Approximate values: calculated results with some random noise added.

The entry for the Ge/Si0.25Ge0.75(001) heterojunction with O incorporated interstitially at the interface (1.59 x 10^14 cm^-2) (remark: the alloy is an ordered stand-in) records the approximate DFT (r2SCAN) energy to transfer the dopant from the Si0.25Ge0.75 interior to the interface as about -0.08 eV.
The approximate DFT (r2SCAN) number for the solute segregation energy ΔE_seg referenced to a bulk-like site in Ge of interstitial Na at the Ge/Si(110) interface (1.59 x 10^14 cm^-2) is about 0.0 eV.
In the approximate DFT (r2SCAN) description of a substitutional Sc impurity (Ga or In site) at the In0.25Ga0.75As/GaAs(001) interface (0.78 x 10^14 cm^-2), the energy to transfer the dopant from the In0.25Ga0.75As interior to the interface is 0.0 eV.
If you need the solute segregation energy ΔE_seg referenced to a bulk-like site in Si for B_Ge or B_Si at the Ge/Si(111) interface (1.95 x 10^14 cm^-2), approximate DFT (r2SCAN) gives about -0.49 eV.
